Rough figures, taken from calculations and perturbed at random

crystal	system	functional	fixed-charge binding energy for F_O(0) + N_O(-1) → F_O–N_O(-1) [eV]
monoclinic HfO2	N occupying one O site immediately neighbouring the F-on-O substitution	approximate HSE06	0.57